According to ML-r2SCAN meta-GGA, Fe6Pd2Pt (P-3m1) has an enthalpy of formation of -0.11 eV atom⁻¹.